Compound	Symmetry	Functional	Remark	Result
CaOCNI	#62	ML-r2SCAN meta-GGA	without LO-TO splitting	maximum zone-center phonon frequency (no LO-TO splitting) 2264 cm-1
Al2C	#11	ML-GGA-PBEsol	-	E_f -0.08 eV/atom